Estimates, from a fitted model

Table. ML-estimated melting temperature T_m [kelvins].
BaClBr | 1115
CaIr3O14 | 639
Sr3MoO6 (P21/c) | 2277
RbAsO3 | 932
Cu2CoSnTe4 | 924
Rb3Gd2I9 | 910
Rb6Lu2CoS7 | 1268
ErSeI | 1633
Ta3Ru | 2584
Ca2NiSi2O7 | 1798
Ge2InPd | 795
SrIr11 | 2494
IF | 352
ScPt2 | 2149
CeC | 2133
K7MgTcO8 | 1075
K9BiTe6 | 1036